Estimates from a network trained on simulations (not simulated directly)

formula  symmetry  method  absorptive part of the interband relative permittivity at 3 eV
V2FeC  R3m  ML-r²SCAN  19.7
La₆PdAu  I4/mmm, No. 139  ML-r²SCAN  7.8
Si8NiIr3Rh2Au6  Pnma  ML-r²SCAN  14.9
Sr₃Ag₈Zn₃  C2/m, No. 12  ML-r²SCAN  3.82